## NH₄AgMnP₂O₇·3H₂O [Cc, no. 9]
ML-r2SCAN+U and HSE06 results
ε_s: 7

## amorphous Ti₀.₈₂Cu₀.₁₈
ML-r2SCAN results
remark: a learned potential made the glass
mass density (ρ): 5.2 g/cm^3

## R3m KNO3(11-20) on Pbca HfO2(011)
ML-r2SCAN+rVV10 with HSE06 band edges results
valence band discontinuity ΔE_v (positive if higher in KNO₃): -1.1 eV

## amorphous zirconium aluminum yttrium oxynitride (Zr₀.₅₅Al₀.₃Y₀.₁₅O₁.₆₄₅N₀.₀₈₇)
ML-r2SCAN+rVV10 results
remark: a learned potential made the glass
elastic modulus: 139 GPa

## intermetallic Ni₄Au₃Ga [Pmma, no. 51]
ML-r2SCAN results
estimated band gap E_g: 0.0 eV

## a-P₀.₈Be₀.₂O₂.₂/4H-SiC gate stack
ML-r2SCAN with hybrid band edges results
remark: a learned potential made the glass; this method failed a lab check
conduction band discontinuity ΔE_c (positive if higher in P₀.₈Be₀.₂O₂.₂): 4.5 eV

## magnesium zinc beryllium telluride MgZnBe₂Te₄ [C222₁, no. 20]
ML-r2SCAN+rVV10 results
ε_s: 9

## SnCuTeO5 [I212121]
ML-r2SCAN+U results
formation energy: -1.3 eV atom⁻¹

## amorphous Si₀.₆₉Na₀.₁₈B₀.₁₃Ox
ML-r2SCAN+rVV10 results
remark: a learned potential made the glass
formation energy relative to the pure elements: -2.8 eV atom⁻¹

## beta-Na₂NpO₄, neutral O vacancy, μ_O at the O-rich limit
ML-r2SCAN+U results
formation energy: 3.6 eV

## K6Cr3Ga2Ag9F40 [C222]
ML-r2SCAN results
K_0: 40 GPa

## strontium zirconium nitride SrZr₅N₇ [Cmcm, no. 63], (001) face
an ML model of the study of adsorption in HSE06+D4 (starting from r2SCAN's structures) results
ΔE_ads(NH₃) at the HSE06-D4 level: -1.4 eV

## CaCo4B [P6/mmm], (10-10) surface
ML-r2SCAN results
r2SCAN-calculated adsorption energy E_ads for H₂O: -0.8 eV

## silver cobalt tin sulfide Ag₂CoSnS₄ [I4̄, no. 82]
ML-r2SCAN+rVV10 results
effective mass of electrons: 0.24 m_0

## Ra3NpO6 [C2/m]
ML-HSE06 results
estimated band gap E_g: 4.1 eV

## Ag3PS4 [Pmn21]
ML-r2SCAN results
ε_s: 10